Values estimated by a neural network for possibly hypothetical materials:

KNiH9C2O10 in P-1
functional: ML-r2SCAN+U
mean electron mass: 18.8 electron masses

Cr(110)/fluorite-structured BaF2(111)
functional: ML-r2SCAN+rVV10 with HSE06 band edges
electron barrier: 2.44 eV

TiAl(101) on MgWO4(010) (wolframite structure)
functional: ML-r2SCAN+rVV10 with HSE06 band edges
electron barrier: 0.44 eV

strontium copper phosphide (SrCu2P2) in P4/nmm
functional: ML-DFT-r2SCAN
plasma frequency: 4.64 eV

interface of InAs with Al0.5Ga0.5As0.8125P0.1875 on a (110) GaAs substrate
functional: ML-HSE06 + spin-orbit coupling
remark: this method failed a lab check
hole barrier from the first layer into the second: 0.76 eV

Ca-Ti-Zn-Bi compound Ca3TiZn2Bi6 in R-3m
functional: ML-r2SCAN+rVV10
energy of formation: -0.47 eV per atom

Pna21 MgGeN2(010) on I-42d CuInSe2(110)
functional: ML-r2SCAN+rVV10 with HSE06 band edges
valence offset (film less substrate): -1.56 eV

glassy silicon magnesium oxynitride (Mg/(Si+Mg) = 0.27, N/(N+O) = 0.39)
functional: ML-r2SCAN+rVV10
remark: a learned potential made the glass
formation energy: -2.18 eV/atom

Na2Co(PO4)F in P212121
functional: ML-r2SCAN+U
shear modulus: 31.2 GPa

La3Rh2PtSn3 in P-62m
functional: ML-DFT-r2SCAN
predicted band gap: 0.00 eV

Ca in Im-3m, single silicon impurity atom
functional: ML-DFT-r2SCAN
heat of solution from its element: -0.38 eV

Cl1 H2 O2 Yb1 in R-3
functional: ML-G0W0 with spin-orbit coupling
predicted band gap: 4.52 eV

Mo3Sr/amorphous ZrO2
functional: ML-DFT-r2SCAN
remark: a learned potential made the glass; this method failed a lab check
effective work function: 3.54 eV

silver tungsten oxide (Ag2W2O7) in P-1, Re_W center
functional: ML-DD-RSH-CAM
remark: further charges may be stable
transition level above valence band (+1/0): 1.75 eV

lanthanum cobalt copper carbide (La2CoCuC) in P4/mmm
functional: ML-DFT-r2SCAN
plasma frequency: 2.99 eV

Zr-Al-Pt compound Zr2AlPt7 in P-62m, (20-21) face
functional: ML-RPBE
adsorption energy of H by RPBE: -0.55 eV